Machine-learning estimates, not calculations

crystal; system; method; pair binding energy (S_O(+6) + K_i(+1) → S_O–K_i(+7)) [eV]
monoclinic HfO2; S on O's site next to interstitial K; ML-estimated HSE06; -1.09